| Compound | Space group | Method | Result |
|---|---|---|---|
| Sc5Si2Ga | No. 140 | ML-r2SCAN meta-GGA | elastic constant (C12) 34 GPa |
| YMg4Zn2 | Cmmm | ML-r2SCAN meta-GGA | interband ε2 (2 eV) 20 |